ML-r2SCAN with HSE06 band edges gives a magnesium vacancy (Vac_Mg) in rhombohedral V₂Mg₃O₈ [R3̄m, No. 166] (in the growth limit that most favours this defect) (remark: further charges may be stable) a formation energy (E_F = E_g/2) of 2.2 eV.
ML-r2SCAN gives the (130) surface of monoclinic SiBIr₁₅Rh₁₃ [C2/c, No. 15] an energy of fluorine adsorption with the regularized-restored SCAN (r²SCAN) functional of -0.4 eV.
ML-r2SCAN+rVV10 predicts that ferroelectric orthorhombic HfO₂(110) on monoclinic ZrSe₃(001) (remark: this method failed a lab check) has an ideal work of separation (W_sep) of 0.5 J/m².
ML-r2SCAN predicts that a-HfO₂ with a crystalline Hf₃V overlayer, with 4.5 interfacial O atoms per nm² (remark: a learned potential made the glass; this method failed a lab check) has a metal gate effective work function of 3.6 eV.
ML-HSE06 predicts that a phosphorus-on-indium antisite defect (P_In) in monoclinic In₇Al₄P₁₁ [P2/m, No. 10] (remark: further charges may be stable) has a (+1/0) charge transition level above the VBM of 1.1 eV.
ML-HSE06 gives trigonal TiMn₂O₆ [P3̄1m, No. 162] an estimated band-gap energy of 2.9 eV.
ML-HSE06 predicts that tetragonal SnSr₄Te₅ [I4, No. 79] has an ion-clamped dielectric constant of 6.8.
ML-r2SCAN+rVV10 gives amorphous Zn82Al18 oxide (remark: a learned potential made the glass) a dens. of 5.0 g/cm3.
ML-r2SCAN+rVV10 gives bilayer AlGeTe3 (remark: this method failed a lab check) a work of adhesion (W_ad) of 0.25 J/m².
ML-r2SCAN+rVV10 predicts that trigonal GaBeSiP₃ [P3₁, No. 144] has a bulk elastic modulus of 97 GPa.
ML-HSE06, on the structure from r2SCAN+U predicts that tetragonal Sn₃ZnTa₄O₁₆ [I4₁md, No. 109] has an ion-clamped dielectric constant of 4.7.
ML-r2SCAN+rVV10 with HSE06 band edges predicts that hexagonal Hf(0001) on a rhombohedral LaAlO₃(011̄2) substrate (remark: this method failed a lab check) has a Φ_Bn of 1.7 eV.